Surrogate-model predictions

hexagonal LaZn₅(101̄0) with a hexagonal Tb(101̄0) overlayer by estimated r²SCAN+rVV10 → separation work 2.7 J/m2